Surrogate-model predictions

Fd-3m LuIr2(100) on Pm-3n Nb3Ge(100) by ML-r²SCAN+rVV10 -> work of separation (WoS) 5.3 J m⁻²
ZnSe$_2$(110)/MgF$_2$(100) stack by ML-r²SCAN+rVV10 -> work of separation (WoS) 0.3 J m⁻²
BaMoO$_3$(100)/PbF$_2$(110) stack by ML-r²SCAN+rVV10 (remark: this method failed a lab check: work of separation) -> work of separation (WoS) 1.3 J m⁻²
Pnma Pt3Ge2(100) on F-43m GaP(111)B by ML-r²SCAN+rVV10 (remark: this method failed a lab check: work of separation) -> work of separation (WoS) 2.3 J m⁻²
BaAl$_2$O$_4$(0001)/rhombohedral Ga$_2$O$_3$(0001) stack by ML-r²SCAN+rVV10 -> work of separation (WoS) 3.5 J m⁻²
Ca$_2$Sn(001)/Ca$_2$ZnN$_2$(001) stack by ML-r²SCAN+rVV10 -> work of separation (WoS) 0.9 J m⁻²
Pd$_3$S(001)/Cu$_2$CdGeTe$_4$(110) stack by ML-r²SCAN+rVV10 (remark: this method failed a lab check: work of separation) -> work of separation (WoS) 1.7 J m⁻²
CrN(100)/AuBr(001) stack by ML-r²SCAN+rVV10 -> work of separation (WoS) 0.5 J m⁻²